Neural-network predictions for possibly hypothetical materials (not simulated directly)

compound & space group & case & functional & remark & result \\
\hline
Be2PdO4 & P21/c, No. 14 & O vacancy (V_O) & ML-HSE06 hybrid DFT & further charges may be stable & charge-state transition level (0/-) referenced to the VBM 1.9 eV \\
Y2Hf3V4CuO20 & Cc, No. 9 & - & ML-r²SCAN, averaged at 300 K, over all directions & - & average effective mass of holes 22 m0 \\
Y2MnCo2 & Cmce, No. 64 & - & ML-r2SCAN meta-GGA & - & predicted energy band gap 0.0 eV \\
body-centered cubic tantalum metal & - & Zn in dilute solid solution & ML-r2SCAN meta-GGA & - & enthalpy of solution from the pure element 0.3 eV \\
CdIn2GeAs4 & I-42m, No. 121 & C on the As site (C_As) & ML-r²SCAN+rVV10 with HSE06 band edges & further charges may be stable & charge-state transition level (0/-) referenced to the VBM 0.0 eV \\
MgSe–In0.0625Al0.5625Ga0.375As0.375Sb0.625 heterointerface on a (001) InP substrate & - & - & ML-HSE06+SOC & this method failed a lab check & conduction band offset of In0.0625Al0.5625Ga0.375As0.375Sb0.625 with respect to MgSe 0.1 eV \\
selenium tetrafluoride (SeF4) & P212121, No. 19 & - & ML-r²SCAN+rVV10 & without LO-TO splitting & highest-frequency Γ mode without LO–TO splitting 728 cm-1 \\
HfSiS/WSSe monolayer (Se side down) junction & - & - & ML-r²SCAN+rVV10 with HSE06 band edges & this method failed a lab check & n-type Schottky barrier 1.5 eV \\
LaInSeS2 & Pnma & - & ML-HSE06 with spin-orbit coupling where it matters, averaged at 300 K, over all directions & - & average hole effective mass (HSE06) 1.0 m0 \\
CaZnSnO3 & P-1, No. 2 & - & ML-r2SCAN meta-GGA & - & static εr 12 \\
NiAl(111) on Si(100) & - & - & ML-r²SCAN+rVV10 & this method failed a lab check & work of separation W_sep 3.3 J/m2 \\
C11H9Br3O & P-1, No. 2 & - & ML-r²SCAN+rVV10 & - & electron effective mass 5 m0 \\